crystal  space group  system  method  remark  ionisation energy [eV]
BaCdO₂  P-4m2  (211) slab, from the bulk band edges  ML-DFT (r2SCAN)  -  3.84
Tb3InSe6  Pnnm  (110) surface, from the bulk band edges  ML-hybrid DFT (HSE06)  4f levels left out  6.19
La₂CSe₂N₂  I-4m2  (001) slab, from the bulk band edges  ML-hybrid DFT (HSE06)  -  6.47
BaO2  C2/c  (110) surface, from the bulk band edges  ML-DFT (r2SCAN)  -  4.02